Approximate values: calculated results with some random noise added.

In the approximate HSE06+SOC description of the Si₁₋ₓGeₓ (x = 0.125)/Si heterojunction, (001) orientation, at the in-plane lattice constant of Si₀.₇₅Ge₀.₂₅, the VBO (first layer relative to the second layer) is about -0.02 eV.
The approximate r²SCAN+rVV10 functional places the work of interfacial separation for the HfS₂(0001) (P3̄m1)/BN(0001) (P6₃/mmc) interface at 0.50 J m⁻².
What does approximate PBE0 give for the binding energy of the complex for (Mo_In-N_O)²⁺ from Mo_In²⁺ + N_O⁰ (positive = bound) of the N_O–Mo_In complex in cubic indium(III) oxide? 1.66 eV.
What does approximate r²SCAN (VASP, relaxed) give for the shift in the Schottky barrier for electrons of Al in a void of the film (site 1, with 1 Ti, 2 Ge and 1 Si as neighbours) at a contact of amorphous Ti0.50(Si,Ge)0.50 on Si0.5Ge0.5, sample 11? about -0.14 eV.
What does approximate r²SCAN with HSE06 band edges give for the electron injection barrier of Ru2Si on Si(111), with segregated Mo (remark: this method failed its lab check)? about 0.90 eV.
Approximate HSE06+SOC predicts the CBO (second layer relative to the first layer) for the InP/In₀.₈₇₅Al₀.₁₂₅As₀.₅P₀.₅ heterojunction, (001) orientation, at the in-plane lattice constant of InP to be -0.15 eV.
When the Li_Al–C_N complex in aluminum nitride (remark: C_N–Li_Al(+3) can rearrange into a lower defect; C_N–Li_Al(+2) has rearranged away from the named sites; C_N–Li_Al can rearrange into a lower defect) is treated with approximate HSE, the Ec − ε(3+/2+) is about 3.8 eV.
Going by approximate r²SCAN+rVV10, the work of interfacial separation for P63/mmc V2AlC(0001) on Pnma Sb2S3(101) (remark: this method failed a lab check: work of separation) should be 3.46 J m⁻².
With exchange and correlation described by approximate r²SCAN with HSE06 band edges, the electron injection barrier for Ga₂AsP(001) contacted by CrB (remark: this method failed its lab check) is 1.0 eV.
With approximate HSE06+SOC, the VBO (first layer relative to the second layer) for the InₓAl₁₋ₓAs (x = 0.875)/InP heterojunction, (110) orientation, at the in-plane lattice constant of InP is about 0.5 eV.
The approximate PBE0 value of the ε(2+/+) − Ev for the W_Hf–F_O complex in ordered Hf₀.₅Zr₀.₅O₂ (Pc, no. 7, ordered alloy phase) is 2.91 eV.
With approximate r²SCAN, the 3D migration energy barrier Em for migration of the F_O–v_O pair in corundum aluminum oxide (q=+3) (remark: The guest and the vacancy have formal charges of one sign, so they may repel, and be kept together only by the definition) is about 1.45 eV.
Q: What is the approximate r²SCAN minimum computed energy of the pair at 3.76 Å relative to the pair at its shortest separation (total charge +3) for F on O's site next to a vacancy of O in rutile GeO2 (P42/mnm)? A: 0.6 eV.
What does approximate HSE give for the ΔE (interface interstitial minus main interface site) of the Ge/Si(110) heterojunction with Li incorporated interstitially at the interface (1.59×10¹⁴ atoms/cm²)? 0.02 eV.
Question: For the Si₀.₅Ge₀.₅/amorphous Ti₀.₅₀(Si,Ge)0.50 interface (sample 13) with S in place of Si at site 2 of layer 3 (neighboring atoms: 1 Ge and 3 Si), what is the segregation energy E_seg from the bulk in approximate HSE06+SOC? Answer: -1.76 eV.
For the segregation energy E_seg from the bulk for the S impurity occupying Si site 2 in the amorphous Ti₀.₅₀Si₀.₅₀ contact film on Si (sample 1, neighbouring atoms: 5 Ti and 3 Si), the approximate r²SCAN (Ansatz, on VASP's structure, cells: 2) value is about -1.90 eV.
With approximate r²SCAN, the site energy inside Si₀.₅Ge₀.₅ with respect to that inside Si for an interfacial P_Ge or P_Si defect in the Si₀.₅Ge₀.₅/Si(111) heterostructure (1.95×10¹⁴ atoms/cm²) (remark: the alloy is an ordered stand-in) is 0.14 eV.
